Approximate values: calculated results with some random noise added.

For a bilayer with PtSSe on top of Mo0.75W0.25Se2, the electron barrier from the lower sheet into the upper at the approximate r2SCAN+rVV10 with HSE06 band edges level of theory is about -0.13 eV.
At the approximate r2SCAN+rVV10 with HSE06 band edges level, the electron barrier from the lower sheet into the upper for PbI2 on BiITe is 0.7 eV.
With exchange and correlation described by approximate r2SCAN+rVV10 with HSE06 band edges, the electron barrier from the lower sheet into the upper for a bilayer with HfS3 on top of WSSe is -1.6 eV.
System: a bilayer with CdBr2 on top of YOI; functional: approximate r2SCAN+rVV10 with HSE06 band edges; electron barrier from the lower sheet into the upper: -1.37 eV.
Property: electron barrier from the lower sheet into the upper; system: a bilayer with HfSe2 on top of BiClTe; approximate r2SCAN+rVV10 with HSE06 band edges value: about -0.78 eV.
For SnS on arsenene, the electron barrier from the lower sheet into the upper at the approximate r2SCAN+rVV10 with HSE06 band edges level of theory is 0.60 eV.
Within the approximate r2SCAN+rVV10 with HSE06 band edges approximation, the electron barrier from the lower sheet into the upper for a bilayer with Mo0.75W0.25Te2 on top of PtSTe takes the value 0.35 eV.
If you need the electron barrier from the lower sheet into the upper for a bilayer with CaI2 on top of InOBr, approximate r2SCAN+rVV10 with HSE06 band edges gives 2.0 eV.
For the electron barrier from the lower sheet into the upper for a bilayer with GaS on top of SnSe2, the approximate r2SCAN+rVV10 with HSE06 band edges value is 1.2 eV.
